Estimates for ideal, clean interfaces

## CoSi2(110) (Fm-3m)/Ni2Ge(100) (Pnma)
estimated r2SCAN+rVV10 results
ideal work of separation: 2.96 J/m2

## Pt3Sn(111) on MoO3(100) (molybdite structure)
estimated r2SCAN+rVV10 results
remark: this method failed a lab check: a work of adhesion's change between two substrates
ideal work of separation: 0.72 J/m2

## CoGe(100) (C2/m)/MgAl2Se4(0001) (R-3m)
estimated r2SCAN+rVV10 results
remark: this method failed a lab check: work of separation
ideal work of separation: 0.3 J/m2

## Sr2In2O5(100) (Ima2)/InGaO3(11-20) (P63/mmc)
estimated r2SCAN+rVV10 results
ideal work of separation: 1.75 J/m2

## YCu5(0001) (P6/mmm)/LuPd(111) (Pm-3m)
estimated r2SCAN+rVV10 results
ideal work of separation: 3.38 J/m2

## Im-3m Cr(110) on Pm-3m ScAl3(111)
estimated r2SCAN+rVV10 results
ideal work of separation: 3.22 J/m2

## Sn(100)/YB2(10−11) interface
estimated r2SCAN+rVV10 results
remark: this method has passed no lab check, and failed one on pairs that react
ideal work of separation: 1.93 J/m2

## Bi2Te3(0001) (R-3m)/Na2O(111) (Fm-3m)
estimated r2SCAN+rVV10 results
ideal work of separation: 0.33 J/m2

## CaF2(110) (Fm-3m)/Cu3NbS4(110) (P-43m)
estimated r2SCAN+rVV10 results
ideal work of separation: 0.57 J/m2

## Cs2HgO2(101) (I4/mmm)/AlSb(111)B (F-43m)
estimated r2SCAN+rVV10 results
ideal work of separation: 1.24 J/m2

## MnSb(10-10) (P63/mmc)/CuInS2(101) (I-42d)
estimated r2SCAN+rVV10 results
remark: this method failed a lab check: work of separation
ideal work of separation: 1.01 J/m2

## P63/mmc Ti2AlN(0001) on P63/mmc WB2(0001)
estimated r2SCAN+rVV10 results
ideal work of separation: 7.16 J/m2

## AuZn(111) (Pm-3m)/Sr3P4(010) (Fdd2)
estimated r2SCAN+rVV10 results
remark: this method failed a lab check: work of separation
ideal work of separation: 1.36 J/m2

## Li(110)/Sc2Si2O7(110) interface
estimated r2SCAN+rVV10 results
remark: this method failed a lab check: a work of adhesion's change between two substrates
ideal work of separation: 1.08 J/m2

## NbSb2(10-1) (C2/m)/NbAs(001) (I41md)
estimated r2SCAN+rVV10 results
ideal work of separation: 2.58 J/m2

## GaS(0001) (P63/mmc)/K2S(111) (Fm-3m)
estimated r2SCAN+rVV10 results
ideal work of separation: 0.21 J/m2

## Co(0001) (P63/mmc)/Y2C(0001) (R-3m)
estimated r2SCAN+rVV10 results
ideal work of separation: 3.41 J/m2

## SmRh(100) (Pm-3m)/Bi2Al4O9(001) (Pbam)
estimated r2SCAN+rVV10 results
remark: this method failed a lab check: work of separation
ideal work of separation: 2.75 J/m2

## Fd-3m LuRh2(100) on P63mc CdSe(11-20)
estimated r2SCAN+rVV10 results
remark: this method failed a lab check: work of separation
ideal work of separation: 2.05 J/m2

## PbSe(111) (Fm-3m)/SrCl2(111) (Fm-3m)
estimated r2SCAN+rVV10 results
ideal work of separation: 0.18 J/m2

## SrY2O4(001) (Pnma)/LaOF(100) (P4/nmm)
estimated r2SCAN+rVV10 results
ideal work of separation: 0.99 J/m2

## Ca(001)/Ti2N(110) interface
estimated r2SCAN+rVV10 results
remark: this method has passed no lab check, and failed one on pairs that react
ideal work of separation: 1.83 J/m2

## Pnma MoGe2(100) on Pm-3m LaCd(110)
estimated r2SCAN+rVV10 results
ideal work of separation: 2.52 J/m2

## Co(111) (Fm-3m)/LuNbO4(010) (C2/c)
estimated r2SCAN+rVV10 results
remark: this method failed a lab check: work of separation
ideal work of separation: 0.91 J/m2

## Pm-3m BaNbO3(111) on Pm-3m PrB6(111)
estimated r2SCAN+rVV10 results
ideal work of separation: 2.81 J/m2

## MgF2(100) (P42/mnm)/ZrS3(001) (P21/m)
estimated r2SCAN+rVV10 results
ideal work of separation: 0.18 J/m2

## LaSn3(110) (Pm-3m)/KYS2(10-14) (R-3m)
estimated r2SCAN+rVV10 results
remark: this method failed a lab check: work of separation
ideal work of separation: 0.61 J/m2

## IrO2(110) (P42/mnm)/Co2B(101) (I4/mcm)
estimated r2SCAN+rVV10 results
ideal work of separation: 2.94 J/m2

## LiRhO2(0001) (R-3m)/GaN(10-10) (P63mc)
estimated r2SCAN+rVV10 results
ideal work of separation: 1.54 J/m2

## AgCuS(010) (Cmcm)/Ga2AsP(001) (P-4m2) [zincblende (100)]
estimated r2SCAN+rVV10 results
ideal work of separation: 0.69 J/m2

## Nb(110) (Im-3m)/PdHg(110) (P4/mmm)
estimated r2SCAN+rVV10 results
ideal work of separation: 3.18 J/m2

## ScSi(001) (Cmcm)/Ni3N(11-21) (P6322)
estimated r2SCAN+rVV10 results
ideal work of separation: 3.58 J/m2